Estimates for ideal, clean interfaces

1. InP (110) (F-43m)/Lu$_{2}$Sn$_{2}$O$_{7}$ (110) (Fd-3m): estimated r2SCAN+rVV10 work of separation 0.87 J/m²
2. Au (100) (Fm-3m)/Cs$_{2}$O (10-14) (R-3m): estimated r2SCAN+rVV10 (remark: this method failed a lab check: work of separation) work of separation 0.74 J/m²
3. I4/mmm SrGa4(103) on Pm-3m SrMg(110): estimated r2SCAN+rVV10 work of separation 1.38 J/m²
4. GeTe (111) (Fm-3m)/GdVO$_{4}$ (100) (I4$_{1}$/amd): estimated r2SCAN+rVV10 work of separation 0.43 J/m²
5. Sb$_{2}$Te$_{3}$ (0001) (R-3m)/Sn$_{2}$S$_{3}$ (001) (Pnma): estimated r2SCAN+rVV10 work of separation 0.24 J/m²
6. Ti$_{3}$AlC (100) (Pm-3m)/V (100) (Im-3m): estimated r2SCAN+rVV10 work of separation 4.97 J/m²
7. P6/mmm ScB2(0001) on P63/mmc Nb2AlC(0001): estimated r2SCAN+rVV10 work of separation 8.75 J/m²
8. CdSe (10-10) (P6$_{3}$mc)/Ba$_{2}$ZnN$_{2}$ (101) (I4/mmm): estimated r2SCAN+rVV10 work of separation 1.15 J/m²